Rough figures, taken from calculations and perturbed at random

According to approximate DFT-HSE06, an aluminum-on-zirconium substitution complexed with a nitrogen-on-oxygen substitution in baddeleyite (ZrO$_2$) has a (2+/3+) level's depth below the conduction band minimum of 3.15 eV.
According to approximate DFT-HSE06, a barium-on-hafnium substitution complexed with a barium-on-hafnium substitution in monoclinic HfO$_2$ (remark: Ba_Hf–Ba_Hf(-2) has rearranged away from the named sites) has a (4−/2−) level's depth below the conduction band minimum of 3.79 eV.
At the approximate DFT-HSE06 level, Ge on La's site next to Ge on La's site in hexagonal La2O3 (P-3m1) (remark: some electrons of Ge_La–Ge_La(-4) may be the host's own; Ge_La–Ge_La(-4) may not be converged; the host may rearrange around Ge_La–Ge_La(-4)) shows a (4−/2−) level's depth below the conduction band minimum of 0.36 eV.
According to approximate DFT-HSE06, a tellurium-on-arsenic substitution complexed with the aluminum vacancy in cubic AlAs has a (2−/−) level's depth below the conduction band minimum of 0.66 eV.
According to approximate DFT-HSE06, an oxygen-on-nitrogen antisite defect complexed with the nitrogen vacancy in orthorhombic Si$_2$N$_2$O (Cmc2$_1$, #36) (remark: O_N–v_N(-4) may not be converged; at or just beyond a band edge in HSE06) has a (4−/2−) level's depth below the conduction band minimum of -0.32 eV.
According to approximate DFT-HSE06, a magnesium-on-germanium substitution in quartz-type GeO$_2$ has a (2−/−) level's depth below the conduction band minimum of 2.36 eV.
At the approximate DFT-HSE06 level, a phosphorus-on-sulfur substitution complexed with a titanium-on-molybdenum substitution in 2H-MoS$_2$ (remark: at or just beyond a band edge in HSE06) shows a (−/0) level's depth below the conduction band minimum of 1.44 eV.
At the approximate DFT-HSE06 level, a fluorine-on-oxygen substitution complexed with a nitrogen-on-oxygen substitution in cubic Y$_2$O$_3$ (Ia$\bar{3}$, #206) shows a (2−/0) level's depth below the conduction band minimum of -0.38 eV.
At the approximate DFT-HSE06 level, a carbon-on-boron substitution complexed with a carbon-on-boron substitution in h-BN (P6$_3$/mmc, #194) shows a (−/0) level's depth below the conduction band minimum of 0.46 eV.
According to approximate DFT-HSE06, the zinc vacancy complexed with a hydrogen interstitial defect in cubic ZnS (remark: the host may rearrange around v_Zn–H_i(+1)) has a (−/+) level's depth below the conduction band minimum of 3.19 eV.
At the approximate DFT-HSE06 level, a sulfur-on-oxygen substitution complexed with the zinc vacancy in wurtzite ZnO (P6$_3$mc, #186) (remark: S_O–v_Zn can rearrange into a lower defect) shows a donor ionization energy (0/+) of 1.74 eV.
According to approximate DFT-HSE06, a carbon-on-oxygen substitution complexed with a nitrogen-on-oxygen substitution in alpha-Al$_2$O$_3$ (R$\bar{3}$c, #167) has a (+/2+) level's depth below the conduction band minimum of 4.69 eV.